Estimated by a model fitted to DFT

| Formula | Method | Remark | Work of separation [J/m²] |
|---|---|---|---|
| Li(110) on top of SrHfO3(001) | ML-r²SCAN+rVV10 | this method failed a lab check: a work of adhesion's change between two substrates | 1.2 |
| CaCN2(11-20)/SrHfO3(001) interface | ML-r²SCAN+rVV10 | - | 1.43 |
| La2BiO2(103)/Bi(0001) interface | ML-r²SCAN+rVV10 | - | 0.55 |
| CuAu3(110)/XeF4(10-2) interface | ML-r²SCAN+rVV10 | this method failed a lab check: work of separation | 1.96 |
| Ti2O(0001)/ferroelectric orthorhombic HfO2(100) interface | ML-r²SCAN+rVV10 | this method failed a lab check: work of separation | 3.18 |
| Ti3AlC(100)/Pt(111) interface | ML-r²SCAN+rVV10 | - | 5.14 |
| Cmcm Y3Ge4(001) on P-43m Cu3TaSe4(110) | ML-r²SCAN+rVV10 | this method failed a lab check: work of separation | 1.07 |
| P-6m2 MoP(10-10) on P63/mmc Ti(0001) | ML-r²SCAN+rVV10 | - | 4.82 |
| Fm-3m Co2MnGe(100) on P4/nmm LaOBr(001) | ML-r²SCAN+rVV10 | this method failed a lab check: work of separation | 0.78 |
| SrIn2P2(0001)/Ba3Nb2O8(0001) interface | ML-r²SCAN+rVV10 | - | 0.34 |
| NaN3(01-12)/MoSe2(0001) interface | ML-r²SCAN+rVV10 | - | 0.24 |
| La(001) on top of B-ended VB2(0001) | ML-r²SCAN+rVV10 | this method has passed no lab check, and failed one on pairs that react | 4.02 |
| AlB2-type YSi2(10-11)/BaCO3(001) interface | ML-r²SCAN+rVV10 | this method failed a lab check: work of separation | 0.47 |
| TiS3(001)/rhombohedral CuAlO2(01-12) interface | ML-r²SCAN+rVV10 | - | 0.4 |
| PtSi(011)/SnF4(001) interface | ML-r²SCAN+rVV10 | this method failed a lab check: work of separation | 1.12 |
| cubic CdS(100)/SiC(100) (F-43m) interface | ML-r²SCAN+rVV10 | - | 3.08 |
| Fe(110) on RuO2(101) (rutile structure) | ML-r²SCAN+rVV10 | this method has passed no lab check, and failed one on pairs that react | 3.77 |
| P213 PdGa(110) on P3221 SiO2(01-11) | ML-r²SCAN+rVV10 | this method failed a lab check: work of separation | 1.35 |
| HoAs(100)/HfB12(100) interface | ML-r²SCAN+rVV10 | - | 1.97 |
| Ni3Ge(100)/ScPt(110) interface | ML-r²SCAN+rVV10 | - | 3.94 |
| Ni3C(10-14)/fcc Co(111) interface | ML-r²SCAN+rVV10 | - | 4.27 |
| P4/nmm LaCuOSe(101) on Fm-3m Mg2Sn(111) | ML-r²SCAN+rVV10 | - | 0.95 |
| AgScO2(01-12)/Ba2SnO4(001) interface | ML-r²SCAN+rVV10 | - | 0.7 |
| Sn(100) on top of CaMoO4(112) | ML-r²SCAN+rVV10 | this method failed a lab check: a work of adhesion's change between two substrates | 0.4 |